Approximate values from a learned model for known or invented materials (not simulated directly):

ML-r²SCAN with HSE06 band edges predicts that the ZrC/Ge(110) contact (remark: this method failed a lab check) has a Schottky barrier height for electrons of 0.50 eV.